{"formula": "Cu3AgIn", "sg": "C2/m", "case": "(10-1) surface", "xc": "ML-RPBE", "hydrogen adsorption energy calculated with the RPBE functional [eV]": 0.03}
{"formula": "Ba16Zn12In3Sn", "sg": "I41/amd", "xc": "ML-r2SCAN meta-GGA", "estimated bandgap energy [eV]": 0.00}
{"formula": "Ca3Cu4MgO8", "sg": "P41212, #92", "case": "(110) facet, from the bulk band edges", "xc": "ML-HSE06 hybrid DFT", "E_vac − E_VBM [eV]": 5.38}
{"formula": "Se2SiTe2", "sg": "P21/c, #14", "xc": "ML-r2SCAN meta-GGA", "mean κ_lat at 300 K with no phonon–isotope scattering (r2SCAN phonon BTE) [W/(m K)]": 0.84}
{"formula": "GeP2Zn", "sg": "Cmce, #64", "case": "(112) facet", "xc": "ML-r2SCAN meta-GGA", "E_vac − E_VBM [eV]": 5.32}
{"formula": "Ga4TiO8", "sg": "C2/m", "case": "interstitial N", "xc": "an ML model of the study of a defect (r2SCAN, against HSE06's band edges)", "remark": "further charges may be stable", "E_form (mid-gap Fermi level, growth conditions favoring the defect) [eV]": 4.62}
{"formula": "1L-phosphorene on a Sc(0001) electrode", "xc": "ML-r2SCAN+rVV10 with HSE06 band edges", "remark": "this method failed a lab check", "barrier height ΦBn [eV]": 0.79}
{"formula": "Ca2N4SrW", "sg": "Pbca, #61", "case": "Na on the Ca site", "xc": "an ML model of the study of a defect (r2SCAN, against HSE06's band edges, with one trapped carrier's self-interaction removed)", "remark": "further charges may be stable", "E_form (mid-gap Fermi level, growth conditions favoring the defect) [eV]": 0.54}
{"formula": "Pd3Zn23", "sg": "Pm, #6", "case": "(010) facet", "xc": "ML-DFT (PBEsol)", "electron work function [eV]": 4.55}
{"formula": "monolayer MoSSe (S side down) on Mo(100)", "xc": "ML-r2SCAN+rVV10", "work of separation without relaxation [J m-2]": 2.81}
{"formula": "amorphous silicon-arsenic-tellurium-sulfur (24 at.% Si, 16 at.% As, 27 at.% Te and 33 at.% S)", "xc": "ML-r2SCAN+D3", "remark": "a learned potential made the glass", "formation energy per atom (ΔEf) [eV per atom]": -0.25}
{"formula": "BaNa2O7Pu2", "sg": "Pmm2, #25", "xc": "ML-r2SCAN meta-GGA", "ε(0)": 18.5}
{"formula": "Mg5Sr3", "sg": "Fmmm, #69", "xc": "ML-r2SCAN+rVV10", "E_f [eV per atom]": -0.03}
{"formula": "Ba2Mo3O8", "sg": "Cmmm, #65", "xc": "ML-PBE0", "E_f [eV per atom]": -2.34}
{"formula": "Be2O4Pt", "sg": "P4122, #91", "case": "(112) facet", "xc": "ML-r2SCAN meta-GGA", "surface energy [J m-2]": 1.78}
{"formula": "AlF6KLiRb", "sg": "Pnma, #62", "case": "at 300 K", "xc": "ML-r2SCAN meta-GGA", "κ_lat without phonon-isotope scattering [W/(m K)]": 1.35}
{"formula": "K3Cu2NiF9", "sg": "C2", "xc": "ML-r2SCAN+U", "conduction-band effective mass [m_0]": 6.5}
{"formula": "bilayer InSCl", "xc": "ML-r2SCAN+rVV10", "remark": "this method failed a lab check", "ideal work of separation [J m-2]": 0.210}
{"formula": "Ba2B4Se13", "sg": "P21/c", "case": "Br on Se's site", "xc": "ML-HSE06 hybrid DFT", "remark": "further charges may be stable", "donor level (0/1+) above Ev [eV]": 0.83}
{"formula": "Rh3Ca2S2", "sg": "R-3m", "case": "(10-11) surface", "xc": "ML-r2SCAN meta-GGA", "electron work function [eV]": 3.18}
{"formula": "Br8HgLi3Na3", "sg": "R-3m, #166", "xc": "ML-r2SCAN+rVV10", "hole effective mass [m_0]": 1.97}
{"formula": "Ag2La8Pt", "sg": "C2/m, #12", "xc": "ML-r2SCAN meta-GGA", "E_f [eV per atom]": -0.32}
{"formula": "ClO3TlU", "sg": "P21/m, #11", "xc": "ML-r2SCAN+rVV10", "E_f [eV per atom]": -2.56}
{"formula": "amorphous Ge21Te79", "xc": "an ML model of a learned potential", "ρ_mass [g cm⁻³]": 5.38}
{"formula": "amorphous Nb14.5Si10.2Ti6.2O69.1", "xc": "ML-r2SCAN+rVV10", "remark": "a learned potential made the glass", "formation energy per atom (E_form) [eV per atom]": -2.96}
{"formula": "BaCs2Se7U2", "sg": "I4/mmm, #139", "xc": "ML-r2SCAN+rVV10", "remark": "without LO-TO splitting", "highest optical phonon frequency at Γ [cm^-1]": 231}
{"formula": "Hg3O12SrZr4", "sg": "P63/mcm, #193", "xc": "ML-r2SCAN meta-GGA", "estimated bandgap energy [eV]": 2.36}
{"formula": "largely disordered AgAl/amorphous HfO2 interface, interfacial oxygen 4.5 nm⁻²", "xc": "ML-r2SCAN meta-GGA", "remark": "a learned potential made the glass", "ideal work of separation with unrelaxed surfaces [J m-2]": 3.74}
{"formula": "CdSe2Zn", "sg": "I-42d, #122", "case": "(102) facet, from the bulk band edges", "xc": "ML-HSE06 hybrid DFT", "E_vac − E_VBM [eV]": 6.27}
{"formula": "ZnTe–InAs1−xPx (x = 0.5) heterointerface (substrate: Hg0.625Mg0.375Te(001))", "xc": "ML-HSE06 with spin–orbit coupling", "remark": "this method failed a lab check", "conduction band discontinuity ΔEc (positive if higher in the second layer) [eV]": -1.26}
{"formula": "Li4MgZr2NiO8", "sg": "P21/m", "xc": "ML-HSE06, on the structure from r2SCAN+U", "ε∞": 3.68}
{"formula": "Mg2O4Si", "sg": "Pnma, #62", "case": "N on the O site, in the growth that favours it most", "xc": "ML-r2SCAN with HSE06 band edges", "remark": "further charges may be stable", "formation energy with the Fermi level at midgap [eV]": 2.10}